Learned estimates of DFT results for known or invented materials (not calculations):

ML-r2SCAN gives La$_{5}$RuSn$_{3}$ [P6$_{3}$/mcm] a magnitude of the spin polarization at the Fermi level of 11 %.